A fitted model's guesses for known or invented materials (not first-principles results).

We ran ML-r²SCANh on PtPd3Rb2O6 [R-3m, No. 166] and found that its optical permittivity ε_opt is 4.73.
We ran ML-r²SCAN and r²SCAN+rVV10 on BiCuSrCa [F-43m, No. 216] and found that its optical permittivity ε_opt is 29.9.
We ran ML-r²SCAN on Be2BaN2 [I4/mcm, No. 140] and found that its optical permittivity ε_opt is 5.06.
We ran ML-HSE06, on the structure from r²SCAN+U on Rh2PtNa2O6 [C2/m, No. 12] and found that its optical permittivity ε_opt is 4.96.
We ran ML-r²SCAN on CaSrTeO6 [P312, No. 149] and found that its optical permittivity ε_opt is 3.19.
When VSnF4 [I4/mcm, No. 140] is calculated with ML-r²SCAN+U and HSE06, the optical permittivity ε_opt is 3.12.
We ran ML-r²SCAN+U and HSE06 on CaCo3P4O14 [P21/c, No. 14] and found that its optical permittivity ε_opt is 2.91.
When Bi4SbO4I [P-1] is calculated with ML-r²SCAN, the optical dielectric constant calculated with r2SCAN is 7.89.
When InCr(ScO3)2 [Cmmm] is calculated with ML-HSE, the optical permittivity ε_opt is 4.37.
When Zr3OS5 [Cm, No. 8] is calculated with ML-r²SCAN, the optical dielectric constant calculated with r2SCAN is 7.32.
We ran ML-HSE on CaBa2TeO6 [I4/m, No. 87] and found that its optical permittivity ε_opt is 3.54.
When Rb2Sr2(CO3)3 [I213] is calculated with ML-HSE, the optical permittivity ε_opt is 2.40.